Estimates for ideal, clean interfaces

Formula & Functional & Remark & Work of separation [J m-2] \\
\hline
orthorhombic Ti3B4(001) on top of orthorhombic magnesium tetraboride (001) & ML-predicted r2SCAN+rVV10 & this method failed a lab check: work of separation & 3.04 \\
tetragonal Zr2Ni(211) on top of trigonal magnesium iodide (01-11) & ML-predicted r2SCAN+rVV10 & this method failed a lab check: work of separation & 1.03 \\
fcc copper(111) on top of hexagonal zinc(10-10) & ML-predicted r2SCAN+rVV10 & - & 2.58 \\
hexagonal nickel nitride (10-11) on top of hexagonal hafnium(10-10) & ML-predicted r2SCAN+rVV10 & - & 5.16 \\
rock-salt thorium monoselenide (100) on top of rhombohedral cesium germanium iodide (11-20) & ML-predicted r2SCAN+rVV10 & this method failed a lab check: work of separation & 0.43 \\
Mn5Si3-type Y5Si3(10-10) on top of cubic cobalt monosilicide (100) & ML-predicted r2SCAN+rVV10 & - & 3.03 \\
A15 Nb3Au(100) on top of hexagonal cadmium selenide (11-20) & ML-predicted r2SCAN+rVV10 & this method failed a lab check: work of separation & 2.1 \\
orthorhombic YGe(111) on top of cubic titanium nitride (100) & ML-predicted r2SCAN+rVV10 & - & 1.13 \\
Al3Sc(111)/Ti-terminated Ti2SC(0001) stack & ML-predicted r2SCAN+rVV10 & this method has passed no lab check, and failed one on pairs that react & 3.49 \\
tetragonal FeNi(001) on top of cubic sodium chloride (110) & ML-predicted r2SCAN+rVV10 & this method failed a lab check: work of separation & 0.51 \\
cubic BaNbO3(100) on top of hexagonal LaZn5(10-10) & ML-predicted r2SCAN+rVV10 & - & 2.29 \\
Fm-3m PbS(100) on I-42d AgAlSe2(101) & ML-predicted r2SCAN+rVV10 & - & 0.49 \\
tetragonal CoGa3(111) on top of hexagonal Pt2B(0001) & ML-predicted r2SCAN+rVV10 & - & 3.19 \\
Fd-3m ZrMo2(111) on P63/mmc Zr(0001) & ML-predicted r2SCAN+rVV10 & - & 5.42 \\
rhodium(111)/lanthanum indate (100) stack & ML-predicted r2SCAN+rVV10 & this method failed a lab check: a work of adhesion's change between two substrates & 1.87 \\
cubic TmAu(111) on top of trigonal germanium dioxide (10-10) & ML-predicted r2SCAN+rVV10 & this method failed a lab check: work of separation & 3.76 \\
cobalt aluminide (110)/N-terminated tungsten carbide-structured tantalum nitride (0001) stack & ML-predicted r2SCAN+rVV10 & this method has passed no lab check, and failed one on pairs that react & 4.15 \\
tantalum(110)/rutile-structured silica(110) stack & ML-predicted r2SCAN+rVV10 & this method failed a lab check: a work of adhesion's change between two substrates & 1.72 \\
Fm-3m Ag(100) on Pnma PrScO3(101) & ML-predicted r2SCAN+rVV10 & this method failed a lab check: work of separation & 0.98 \\
rhombohedral bismuth(0001) on top of rhombohedral RbYS2(10-14) & ML-predicted r2SCAN+rVV10 & this method failed a lab check: work of separation & 0.32 \\
Pnma TiSi(210) on Fm-3m K2SnCl6(100) & ML-predicted r2SCAN+rVV10 & this method failed a lab check: work of separation & 0.41 \\
triclinic Nb2Se9(001) on top of zircon-type tantalum borate (100) & ML-predicted r2SCAN+rVV10 & - & 1.08 \\
L12 CuAu3(111) on top of AlB2-type yttrium disilicide (10-10) & ML-predicted r2SCAN+rVV10 & - & 2.2 \\
B20 PdGa(110) on top of trigonal tin diselenide (0001) & ML-predicted r2SCAN+rVV10 & this method failed a lab check: work of separation & 1.09 \\
cubic sodium fluoride (100) on top of tetragonal thallium indium ditelluride (211) & ML-predicted r2SCAN+rVV10 & - & 0.32 \\
cubic TaIr3(100) on top of hexagonal scandium diboride (11-20) & ML-predicted r2SCAN+rVV10 & - & 5.14 \\
orthorhombic nickel monosilicide (001) on top of orthorhombic molybdenum diphosphide (111) & ML-predicted r2SCAN+rVV10 & - & 2.7 \\
monoclinic tantalum ditelluride (20-1) on top of tetragonal NbPd3(112) & ML-predicted r2SCAN+rVV10 & - & 1.51 \\
cubic zinc selenide (100) on top of silicon carbide (110) [F-43m] & ML-predicted r2SCAN+rVV10 & - & 0.94 \\
Ti(0001) on V-ended V2AlC(0001) (211 MAX structure) & ML-predicted r2SCAN+rVV10 & this method has passed no lab check, and failed one on pairs that react & 5 \\
Pm-3n Nb3Te(111) on Fm-3m CoSi2(111) & ML-predicted r2SCAN+rVV10 & - & 3.8 \\
Pm-3n V3Si(110) on Fm-3m NaH(100) & ML-predicted r2SCAN+rVV10 & this method failed a lab check: work of separation & 1.07 \\